According to ML-r2SCAN, AmMoO4 (C2/c) (at 300 K) has a median group velocity of heat-carrying phonons of 2.4 km s⁻¹. At the ML-r2SCAN level, rhombohedral CdMg₄S₅ (R3m, rhombohedral) (300 K) shows a median group velocity of heat-carrying phonons of 2.7 km s⁻¹. According to ML-r2SCAN, monoclinic CuLi₂O₃ (C2/m, monoclinic) (300 K) has a median group velocity of heat-carrying phonons of 4.1 km s⁻¹. At the ML-r2SCAN level, monoclinic Be₂CdS₃ (Cc, monoclinic) (300 K) shows a median group velocity of heat-carrying phonons of 3.0 km s⁻¹. At the ML-r2SCAN level, monoclinic InCa₂SbO₆ (P2₁/c, monoclinic) (300 K) shows a median group velocity of heat-carrying phonons of 3.5 km s⁻¹. According to ML-r2SCAN, monoclinic Ti₄ZrSr₅O₁₅ (C2/c, monoclinic) (300 K) has a median group velocity of heat-carrying phonons of 2.9 km s⁻¹. According to ML-r2SCAN+rVV10, tetragonal bismuth oxide fluoride (BiOF) (P4/nmm, tetragonal) (300 K) has a median group velocity of heat-carrying phonons of 2.0 km s⁻¹. At the ML-r2SCAN+U level, orthorhombic SnNiZnS₄ (Imma, orthorhombic) (300 K) shows a median group velocity of heat-carrying phonons of 2.9 km s⁻¹. According to ML-r2SCAN, monoclinic Nb₄SrGe₂O₁₃ (P2₁/m, monoclinic) (300 K) has a median group velocity of heat-carrying phonons of 2.7 km s⁻¹. At the ML-r2SCAN level, orthorhombic C4AF (Ca₂FeAlO₅) (Pnma, orthorhombic) (300 K) shows a median group velocity of heat-carrying phonons of 3.8 km s⁻¹. At the ML-r2SCAN level, hexagonal TlAs₄O₆Br (P6/mmm, hexagonal) (300 K) shows a median group velocity of heat-carrying phonons of 2.7 km s⁻¹. At the ML-r2SCAN+U level, monoclinic LiCoSO₅H (P2₁/c, monoclinic) (300 K) shows a median group velocity of heat-carrying phonons of 3.0 km s⁻¹. According to ML-r2SCAN+rVV10, rhombohedral Pt₃MnS₈ (R3̄m, rhombohedral) (300 K) has a median group velocity of heat-carrying phonons of 2.7 km s⁻¹. At the ML-r2SCAN+rVV10 level, triclinic SbP₂S₆ (P1, triclinic) (300 K) shows a median group velocity of heat-carrying phonons of 2.0 km s⁻¹. According to ML-r2SCAN, triclinic Mo₂Sn₃Ba₂O₁₁ (P1, triclinic) (300 K) has a median group velocity of heat-carrying phonons of 2.4 km s⁻¹. At the ML-r2SCAN+U level, olivine lithium cobalt arsenate (300 K) shows a median group velocity of heat-carrying phonons of 3.0 km s⁻¹. According to ML-r2SCAN, orthorhombic Pb₄NaFr₃ (Cmcm, orthorhombic) (300 K) has a median group velocity of heat-carrying phonons of 1.00 km s⁻¹. At the ML-r2SCAN+rVV10 level, rhombohedral As₂Se₂S (R3̄m, rhombohedral) (300 K) shows a median group velocity of heat-carrying phonons of 2.3 km s⁻¹. According to ML-r2SCAN, Zn2SeF8 (P3) (at 300 K) has a median group velocity of heat-carrying phonons of 2.2 km s⁻¹. At the ML-r2SCAN level, monoclinic Cu₂B₂Se₃S (C2, monoclinic) (300 K) shows a median group velocity of heat-carrying phonons of 3.0 km s⁻¹. At the ML-r2SCAN level, orthorhombic C₁₄H₁₀N₆S₄Zn (P2₁2₁2, orthorhombic) (300 K) shows a median group velocity of heat-carrying phonons of 2.0 km s⁻¹. At the ML-r2SCAN level, rhombohedral ThH₂Se (R3m, rhombohedral) (300 K) shows a median group velocity of heat-carrying phonons of 2.2 km s⁻¹. According to ML-r2SCAN+U, monoclinic KInSe₂O₈ (C2/m, monoclinic) (300 K) has a median group velocity of heat-carrying phonons of 2.0 km s⁻¹. At the ML-r2SCAN+rVV10 level, Ca5As4 (P2) (at 300 K) shows a median group velocity of heat-carrying phonons of 2.6 km s⁻¹. At the ML-r2SCAN level, Ba5Ge3B10S30 (P1) (at 300 K) shows a median group velocity of heat-carrying phonons of 2.1 km s⁻¹. According to ML-r2SCAN+rVV10, orthorhombic Ra₂S₃ (Cmc2₁, orthorhombic) (300 K) has a median group velocity of heat-carrying phonons of 1.5 km s⁻¹. According to ML-r2SCAN+rVV10, rhombohedral GaRa₃Rb₃Se₉ (R3, rhombohedral) (300 K) has a median group velocity of heat-carrying phonons of 1.3 km s⁻¹. At the ML-r2SCAN+rVV10 level, monoclinic Zr₄Se₇S (C2/m, monoclinic) (300 K) shows a median group velocity of heat-carrying phonons of 2.4 km s⁻¹. At the ML-r2SCAN level, rhombohedral YScCO (R3̄m, rhombohedral) (300 K) shows a median group velocity of heat-carrying phonons of 4.1 km s⁻¹. According to ML-r2SCAN, orthorhombic AgB₆C (Amm2, orthorhombic) (300 K) has a median group velocity of heat-carrying phonons of 5.1 km s⁻¹. At the ML-r2SCAN level, trigonal Fe₄SiP₂Se₈S₅ (P3, trigonal) (300 K) shows a median group velocity of heat-carrying phonons of 1.9 km s⁻¹. At the ML-r2SCAN level, PdSO3 (Cm) (at 300 K) shows a median group velocity of heat-carrying phonons of 2.7 km s⁻¹.